ML-PBEsol predicts that the (20-25) surface plane of Ca2IrCu3 intermetallic (R-3m) has a workfunction of 3.11 eV.
ML-r2SCAN+D3 gives amorphous Ga8Ge7Te76Sb9 (remark: a learned potential made the glass) a predicted electronic band gap ignoring tail states of 0.92 eV.
ML-r2SCAN gives the (110) surface plane of neodymium cadmium silicide (Nd2CdSi2) (P4/mbm) a surface energy σ of 1.21 J/m².
ML-r2SCAN+rVV10 with HSE06 band edges predicts that HfO2(111) (Fm-3m) grown on Cu2HgSiSe4(110) (Pmn21) has a hole barrier from the film into the substrate of -2.66 eV.